amorphous As27Se64Te9
functional: ML-r2SCAN+D3
remark: a learned potential made the glass
predicted bandgap energy with band tails omitted: 1.49 eV

Hf3ZrTi2Zn2 (C2/m)
functional: ML-r²SCAN
ωp: 2.22 eV

Co7N2 (P-3m1, trigonal), (10-10) surface plane
functional: ML-RPBE
E_ads of OH (RPBE): -0.27 eV

CaAu4Sn2 (I4/mcm), (100) surface
functional: ML-r²SCAN
surface energy per unit area: 0.62 J/m²

HoMo15C8 (P1, triclinic), Mo/C site exchange, charge: 0
functional: ML-r²SCAN
formation energy of a pair of neighbouring anti-site defects: 5.20 eV

Ba8GaBi5MoO8 (P3m1, trigonal)
functional: ML-r2SCAN+rVV10
G-modulus: 20.4 GPa

CePt3B (P4mm, tetragonal)
functional: ML-r²SCAN
G-modulus: 62 GPa

CaMg2 (Imma, orthorhombic), (101) surface plane
functional: ML-r²SCAN
surface energy per unit area: 0.73 J/m²

Ca3Ga2Co11Si6Ge6 (P1), (001) surface
functional: ML-RPBE
E_ads of CO (RPBE): -1.12 eV

SrCaAl4O8 (Imm2)
functional: ML-r²SCAN
static k value: 10.8

CaAg2F8 (P4/mcc)
functional: ML-r²SCAN
electron effective mass: 2.30 m0

RbNa2LiGe2Si2 (Pnma, orthorhombic), (001) surface plane
functional: ML-r²SCAN
ionization potential (IP): 2.71 eV

NiTe2/1L-MoSSe (S side down)
functional: ML-r2SCAN+rVV10 with HSE06 band edges
remark: this method failed a lab check
φBn: 0.40 eV

amorphous Hf-Ba-Zr-Si-O (cation ratio Hf:Ba:Zr:Si = 71:17:9:3)
functional: ML-r²SCAN
remark: a learned potential made the glass
εs: 17.2

Zn2Cr2S5 (R3m)
functional: ML-r2SCAN+rVV10
effective mass (holes): 1.80 m0

Li2ThP2 (P-3m1, trigonal), O incorporated on the P sublattice
functional: ML-r2SCAN with HSE06 band edges
remark: further charges may be stable
trap level Et − Ev (0/1−): 1.77 eV